Approximate values from a learned model.

We ran ML-r2SCAN+rVV10 on the (0001) surface of trigonal MgBeTe2 in P3, no. 143 and found that its valence band maximum below the vacuum level is 5.6 eV.
When the V2C(111)/W(110) interface is calculated with ML-r2SCAN+rVV10 (remark: this method failed a lab check), the ideal work of separation (W_sep) is 4.7 J/m2.
We ran ML-r2SCAN+rVV10 on neutral Vac(Te) in triclinic AlGaSi2Te2 in P-1, no. 2 (at the Te-rich extreme) and found that its formation energy E_f is 2.8 eV.
When RhO2 on H-terminated diamond(110) is calculated with ML-r2SCAN with HSE06 band edges (remark: this method failed a lab check), the Schottky barrier Φn is 4.9 eV.
When monolayer PbI2 on Ti2CCl2 is calculated with ML-r2SCAN+rVV10, the work of adhesion W_adh for rigid separation is 0.2 J/m2.
When the La3Be–a-SiO2 interface is calculated with ML-DFT-r2SCAN (remark: a learned potential made the glass; this method failed a lab check), the eWF is 3.1 eV.
When tetragonal AgIn3As2S2 in P-4m2, no. 115 (for T = 300 K) is calculated with ML-r2SCAN+rVV10, the kL (no isotope scattering) is 1.6 W/(m·K).
When the In0.25Al0.625Ga0.125Sb/Al0.25In0.75P heterojunction, strained to InP (001) is calculated with ML-HSE06 with spin–orbit coupling (remark: this method failed a lab check), the VBO (In0.25Al0.625Ga0.125Sb − In0.75Al0.25P) is 1.2 eV.